Surrogate-model predictions

Within ML-predicted HSE06 hybrid DFT, a Sc–Cu defect pair (Sc_Zr–Cuᵢ) in monoclinic zirconium(IV) oxide is found to have a binding energy Eb (EF = Ev + Eg/2, > 0 is attractive) of 0.54 eV.

Within ML-estimated HSE06 hybrid DFT, a Nb–F defect pair (Nb_Hf–Fᵢ) in monoclinic hafnium(IV) oxide (P2₁/c) is found to have a binding energy Eb (Nb_Hf⁻ + Fᵢ⁻ -> (Nb_Hf–Fᵢ)²⁻, > 0 is attractive) of -0.03 eV.

An Al–N defect pair (Al_In–Nᵢ) in indium gallium zinc oxide (P2/m) (an ordered alloy) was studied in ML-HSE06 hybrid DFT, where its binding energy Eb (Al_In⁰ + Nᵢ³⁺ -> (Al_In–Nᵢ)³⁺, > 0 is attractive) equals 0.87 eV.

Interstitial F complexed with interstitial vanadium in germanium was studied in ML-HSE06 hybrid DFT, where its binding energy Eb (Fᵢ⁻ + vanadiumᵢ⁺ -> (Fᵢ–vanadiumᵢ)⁰, > 0 is attractive) equals 0.77 eV.

A Ge–La defect pair (Ge_Hf–La_Hf) in hafnium zirconate (Pc) (an ordered alloy) was studied in ML-predicted HSE06 hybrid DFT, where its binding energy Eb (Ge_Hf⁰ + La_Hf⁻ -> (Ge_Hf–La_Hf)⁻, > 0 is attractive) equals 0.4 eV.

Within ML-HSE06 hybrid DFT, a Sr–Fe defect pair (Sr_Al–Feᵢ) in aluminium nitride is found to have a binding energy Eb (Sr_Al⁰ + Feᵢ⁺ -> (Sr_Al–Feᵢ)⁺, > 0 is attractive) of 1.57 eV.

Interstitial Fe next to interstitial Ni in MgO (Fm-3m) was studied in ML-HSE06 hybrid DFT, where its binding energy Eb (Feᵢ⁺ + Niᵢ⁺ -> (Feᵢ–Niᵢ)²⁺, > 0 is attractive) equals -0.1 eV.

C on Cu's site next to Mg on Cu's site in Cu2O (Pn-3m) was studied in surrogate HSE06 hybrid DFT, where its binding energy Eb (C_Cu⁰ + Mg_Cu⁰ -> (C_Cu–Mg_Cu)⁰, > 0 is attractive) equals 1.28 eV.

Within ML-HSE06 hybrid DFT, a Se–O defect pair (Se_Si–Oᵢ) in 4H-carborundum is found to have a binding energy Eb (Se_Si⁰ + Oᵢ⁰ -> (Se_Si–Oᵢ)⁰, > 0 is attractive) of 1.87 eV.

Within ML-HSE06 hybrid DFT, an Al–N defect pair (Al_Zn–Nᵢ) in zinc monoxide is found to have a binding energy Eb (Al_Zn⁺ + Nᵢ⁻ -> (Al_Zn–Nᵢ)⁰, > 0 is attractive) of 1.05 eV.

Within ML-HSE06 hybrid DFT, a Li–H defect pair (Li_Al–Hᵢ) in theta-aluminum(III) oxide (C2/m) is found to have a binding energy Eb (p-type limit, EF = Ev, > 0 is attractive) of 0.33 eV.

An As–K defect pair (As_In–Kᵢ) in indium monophosphide was studied in ML-estimated HSE06 hybrid DFT, where its binding energy Eb (As_In⁺ + Kᵢ⁺ -> (As_In–Kᵢ)²⁺, > 0 is attractive) equals -0.12 eV.

Within ML-predicted HSE06 hybrid DFT, a Hf–Li defect pair (Hf_Si–Li_Si) in β-trisilicon tetranitride (P6₃/m) is found to have a binding energy Eb (p-type limit, EF = Ev, > 0 is attractive) of 0.81 eV.

A Co–Cr defect pair (Coᵢ–Crᵢ) in elemental silicon was studied in ML-estimated HSE06 hybrid DFT, where its binding energy Eb (n-type limit, EF = Ec, > 0 is attractive) equals 0.58 eV.

A H–Mn defect pair (Hᵢ–Mnᵢ) in boron nitride (F-43m) was studied in ML-predicted HSE06 hybrid DFT, where its binding energy Eb (Hᵢ⁰ + Mnᵢ⁺ -> (Hᵢ–Mnᵢ)⁺, > 0 is attractive) equals 2.35 eV.

Within surrogate HSE06 hybrid DFT, a Mo–Sb defect pair (Mo_Zn–Sb_Zn) in zinc telluride is found to have a binding energy Eb (neutral defects, > 0 is attractive) of 0.21 eV.

Within estimated HSE06 hybrid DFT, B on Si's site next to W on Ge's site in zinc-blende SiGe (F-43m) (an ordered alloy) is found to have a binding energy Eb (EF = Ev + Eg/2, > 0 is attractive) of 0.72 eV.

Within ML-predicted HSE06 hybrid DFT, Te on As's site next to interstitial vanadium (V, which isn't a vacancy) in zinc-blende GaAs (F-43m) is found to have a binding energy Eb (neutral defects, > 0 is attractive) of 0.23 eV.

Within estimated HSE06 hybrid DFT, an As–O defect pair (As_Cd–O_Te) in cadmium(II) telluride is found to have a binding energy Eb (As_Cd⁺ + O_Te⁰ -> (As_Cd–O_Te)⁺, > 0 is attractive) of 0.41 eV.

Within ML-predicted HSE06 hybrid DFT, Lu on Ti's site next to Mg on Ti's site in rutile TiO2 (P42/mnm) is found to have a binding energy Eb (Lu_Ti⁻ + Mg_Ti²⁻ -> (Lu_Ti–Mg_Ti)³⁻, > 0 is attractive) of -0.14 eV.

Within surrogate HSE06 hybrid DFT, Cu on Mo's site next to O on S's site in 2H-MoS2 (P63/mmc) is found to have a binding energy Eb (neutral defects, > 0 is attractive) of 0.26 eV.

Within estimated HSE06 hybrid DFT, an As–C defect pair (As_P–Cᵢ) in gallium monophosphide is found to have a binding energy Eb (p-type limit, EF = Ev, > 0 is attractive) of 0.35 eV.

Within ML-predicted HSE06 hybrid DFT, interstitial Li complexed with interstitial vanadium in cubic diamond (carbon) is found to have a binding energy Eb (p-type limit, EF = Ev, > 0 is attractive) of -1 eV.

Within surrogate HSE06 hybrid DFT, a Ba–vacancy defect pair (Ba_Ge–v_O) in tetragonal germanium(IV) oxide is found to have a binding energy Eb (Ba_Ge²⁻ + v_O²⁺ -> (Ba_Ge–v_O)⁰, > 0 is attractive) of 3.36 eV.